Estimates for ideal, clean interfaces

Within surrogate r2SCAN+rVV10, the Pt2Ge3 (100)/PtCoO2 (01-12) interface is found to have an ideal work of separation (W_sep) of 2.21 J/m^2.

Within surrogate r2SCAN+rVV10, Pm-3m BaMoO3(100) on Fd-3m Ti2C(110) is found to have an ideal work of separation (W_sep) of 3.8 J/m^2.

Within surrogate r2SCAN+rVV10, the HfGe2 (010)/MgPd (111) interface is found to have an ideal work of separation (W_sep) of 2.77 J/m^2.

Within surrogate r2SCAN+rVV10, the Os (0001)/AlAsO4 (10-12) interface (remark: this method failed a lab check: work of separation) is found to have an ideal work of separation (W_sep) of 2.31 J/m^2.